Machine-learning estimates, not calculations

Calculations on the (Nb<sub>Hf</sub> + Mn<sub>Hf</sub>) complex in monoclinic HfO<sub>2</sub> with ML-predicted HSE (remark: shallow levels aren't counted) yield a (+/0) charge transition level below the CBM of 4.08 eV. With ML-HSE, we obtain for the (O<sub>i</sub> + Zr<sub>Ga</sub>) complex in InGaZnO<sub>4</sub> (P2/m) (ordered alloy structure) (remark: shallow levels aren't counted) a (2+/+) charge transition level below the CBM of 2.72 eV.